MgSe/In0.1875Al0.5Ga0.3125P0.1875Sb0.8125 on In0.625Al0.375As(001) was studied in ML-HSE06 + SOC (remark: this method failed a lab check), where its valence-band edge of MgSe above that of In₀.₁₈₇₅Al₀.₅Ga₀.₃₁₂₅P₀.₁₈₇₅Sb₀.₈₁₂₅ equals -2.32 eV.
Within ML-r2SCAN+rVV10, Tl3CdCl5 (space group C2/m) is found to have a CBM effective mass of 0.69 m₀.
F on S's site in K4Au6S5 (space group P-62c) was studied in ML-HSE06 (remark: further charges may be stable), where its (0/+) thermodynamic transition level above the valence band edge equals 1.14 eV.
Ni(001) on Li2O(110) (antifluorite structure) was studied in ML-r2SCAN+rVV10 (remark: this method failed a lab check), where its interfacial work of separation equals 1.53 J/m².
Ti6Si2B (space group P-62m) was studied in ML-GGA-PBEsol, where its estimated E_gap equals 0.00 eV.
Cd₂P₂Se₆(110) (space group C2/m, No. 12) was studied in ML-r2SCAN+rVV10, where its γ_surf equals 0.33 J/m².
ZnGaAlS₄ (space group P1̄, No. 2) was studied in ML-r2SCAN and r2SCAN+rVV10, where its high-frequency dielectric constant ε∞ equals 5.00.
KTaO₃(110)/BaS₃(001) was studied in ML-r2SCAN+rVV10 with HSE06 band edges, where its valence-band edge of KTaO₃ above that of BaS₃ equals -1.59 eV.
Within ML-r2SCAN+rVV10, the (001) surface of NbTeI3 (space group P2/c) is found to have an ionization energy of 5.48 eV.
An isolated Ag impurity in Au was studied in ML-r²SCAN, where its solution enthalpy referenced to the pure solute element equals -0.20 eV.
LaAcTl₂ (space group Fm3̄m, No. 225) was studied in ML-r²SCAN, where its elastic shear modulus equals 18.0 GPa.
Ba₂Co₁₇ (space group Fm3̄, No. 202) was studied in ML-r²SCAN (remark: without LO-TO splitting), where its highest Γ-point phonon frequency equals 316 cm⁻¹.